Estimates, from a fitted model

# ML-estimated optical dielectric constant; ML-estimated bandgap [electron volts]; ML-estimated bulk modulus K [gigapascals]; ML-estimated melting point [K]
zirconium nitride fluoride (ZrNF) 5.2 3.14 170 2105